These calculated values have been blurred a little, so none is exact.

System: the Si–S complex (Si_As–S_As) in gallium arsenide (GaAs); functional: approximate HSE06; binding energy (positive if they attract) (between neutral defects): about 1.14 eV.
For the Be–vacancy pair moving on the Al sublattice in θ-Al2O3 (q=-4) (remark: The guest and the vacancy have formal charges of one sign, so they may repel, and be kept together only by the definition), the top of the highest hop in which the guest moves at the approximate HSE06 level of theory is about 1.98 eV.
At the approximate r²SCAN level, the solute-vacancy binding energy (positive if they attract) for the Ta–vacancy pair moving on the Au sublattice in Au is 0.2 eV.
Our approximate r²SCAN estimate of the metastable transition level above valence band (+8/+7) for the W–C complex (W_Hf–C_O) in ordered Hf0.5Zr0.5O2 (Pc, an ordered alloy) (remark: the host may rearrange around C_O–W_Hf(+8); C_O–W_Hf(+8) may not be converged) is 1.65 eV.
The approximate r²SCAN value of the segregation energy (from the interior of Si0.5Ge0.5) for an interfacial Pb_Ge or Pb_Si defect in the Si0.5Ge0.5/Si(111) heterostructure (0.65×10¹⁴ per cm²) (remark: the alloy is an ordered stand-in) is about -0.1 eV.
